Learned estimates of DFT results for real and hypothetical materials (not first-principles results)

ML-r2SCAN+U+rVV10 gives Zn3HgH4O4F4 in R3m a hole mass of 2.89 m_e.
ML-r²SCAN predicts that BiNb₃O₉ in P2₁/m has a hole mass of 2.54 m_e.
ML-r2SCAN+rVV10 predicts that RbLaPS₄ in P2₁/m has a hole mass of 1.84 m_e.
ML-r2SCAN+rVV10, without spin-orbit coupling, averaged at 300 K, over all directions predicts that K₄Ba₄AlGa₃O₁₂ in C2 has an average hole effective mass of 11.3 m_e.
ML-r2SCAN+U gives RbCrF₆ in R-3m a hole mass of 14.3 m_e.
ML-r²SCAN predicts that BaAc₂O₄ in I-42d has a hole mass of 2.66 m_e.
ML-r2SCAN+rVV10 gives K₂MoF₅ in C2/c a hole mass of 25.0 m_e.
ML-r²SCAN predicts that SrV4Ag2Ge15O30 in P-1 has a hole mass of 14.1 m_e.
ML-r2SCAN+rVV10 predicts that C₂₄H₂₀N₂O₁₀La₂ in P-1 has a hole mass of 10.5 m_e.
ML-r2SCAN+U gives Mg₇Al₂Fe₃O₁₄ in Fm-3m a hole mass of 16.6 m_e.
ML-r2SCAN+rVV10 predicts that SnTe₂S₆ in C2/m has a hole mass of 0.77 m_e.
ML-r²SCAN gives Pr₃TaO₇ in Cmcm a hole mass of 1.99 m_e.
ML-r2SCAN+rVV10 gives As2TeS2 in P21 a hole mass of 0.96 m_e.
ML-r2SCAN+U gives Al₂GaCo₃O₉ in P-1 a hole mass of 5.5 m_e.
ML-r²SCAN gives MnSc₂S₄ in Pm a hole mass of 1.61 m_e.
ML-r2SCAN+rVV10 gives C₂₁H₁₈Ge in P-1 a hole mass of 9.5 m_e.